Learned estimates of DFT results for possibly hypothetical materials

Formula & Method & Remark & Electron injection barrier [eV] \\
\hline
Hf$_3$Ge$_2$/α-Ga$_2$O$_3$ (0001) & ML-r2SCAN with HSE06 band edges & this method failed a lab check & 0.06 \\
ErAu/ZnO (0001) & ML-r2SCAN with HSE06 band edges & this method failed a lab check; 4f levels left out & -0.52 \\
Ni2B on Si(001), with segregated Ti & ML-r2SCAN with HSE06 band edges & this method failed a lab check & 0.51 \\
CuAl$_2$/3C-SiC (100) & ML-r2SCAN with HSE06 band edges & this method failed a lab check & 0.45 \\
YAu/diamond (110) & ML-r2SCAN with HSE06 band edges & this method failed a lab check & 4.28 \\
Zr2Si on AlGaN2(000-1) & ML-r2SCAN with HSE06 band edges & this method failed a lab check & 1.62 \\
LaC$_2$/AlAs (001) & ML-r2SCAN with HSE06 band edges & this method failed a lab check & 0.55 \\
LaS/Si (111) & ML-r2SCAN with HSE06 band edges & this method failed a lab check & 0.58 \\
AuZn/4H-SiC (000-1) & ML-r2SCAN with HSE06 band edges & this method failed a lab check & 2.59 \\
TiNi$_3$/Si (100), with segregated Ba & ML-r2SCAN with HSE06 band edges & this method failed a lab check & 0.31 \\
Ni$_3$B/GaAs (100) & ML-r2SCAN with HSE06 band edges & this method failed a lab check & 0.68 \\
Au$_3$Cu/Si (111), with segregated F & ML-r2SCAN with HSE06 band edges & this method failed a lab check & 0.67 \\
HfH$_2$/AlGaN$_2$ (000-1) & ML-r2SCAN with HSE06 band edges & this method failed a lab check & 1.65 \\
VSi2 on CdSe(0001) & ML-r2SCAN with HSE06 band edges & this method failed a lab check & -0.32 \\
LaPd$_5$/diamond (110) & ML-r2SCAN with HSE06 band edges & this method failed a lab check & 4.00 \\
PtTe$_2$/F-terminated diamond (111) & ML-r2SCAN with HSE06 band edges & this method failed a lab check & 1.14 \\
ZrIr$_3$/BAs (110) & ML-r2SCAN with HSE06 band edges & this method failed a lab check & 1.42 \\
Cr2AlC on Ge(001) & ML-r2SCAN with HSE06 band edges & this method failed a lab check & 0.51 \\
NiSb2 on InGaAs2(001) & ML-r2SCAN with HSE06 band edges & this method failed a lab check & 0.09 \\
MgCu$_2$/c-BN (001) & ML-r2SCAN with HSE06 band edges & this method failed a lab check & 3.38 \\
Ni$_2$Ge/β-Ga$_2$O$_3$ (001) & ML-r2SCAN with HSE06 band edges & this method failed a lab check & 0.97 \\
Ti3Pt on BP(110) & ML-r2SCAN with HSE06 band edges & this method failed a lab check & 1.12 \\
HfRh$_3$/Si (100), with segregated W & ML-r2SCAN with HSE06 band edges & this method failed a lab check & 0.58 \\
TaC/6H-SiC (000-1) & ML-r2SCAN with HSE06 band edges & this method failed a lab check & 0.08 \\
TiSb/SiGe (100) & ML-r2SCAN with HSE06 band edges & this method failed a lab check & 0.52 \\
Ti$_5$Si$_3$/diamond (110) & ML-r2SCAN with HSE06 band edges & this method failed a lab check & 4.37 \\
V$_3$Si/GaN (10-10) & ML-r2SCAN with HSE06 band edges & this method failed a lab check & 0.76 \\
NbPt$_2$/AlSb (001) & ML-r2SCAN with HSE06 band edges & this method failed a lab check & 1.03 \\
NiSi/AlGaN$_2$ (10-10) & ML-r2SCAN with HSE06 band edges & this method failed a lab check & 1.60 \\
Sc$_5$Si$_3$/Si (110), with segregated Bi & ML-r2SCAN with HSE06 band edges & this method failed a lab check & 0.23 \\
PdSi on c-BN(001) & ML-r2SCAN with HSE06 band edges & this method failed a lab check & 2.97 \\
RuB2 on GaN(10-10) & ML-r2SCAN with HSE06 band edges & this method failed a lab check & 0.63 \\